A fitted model's guesses for materials that may not exist:

## GaSi(PO4)2 (P21/m, No. 11)
ML-HSE06 results
estimated band gap: 4.71 eV

## PrMnBr (P4/nmm)
ML-r2SCAN+D4 results
shear modulus: 21.2 GPa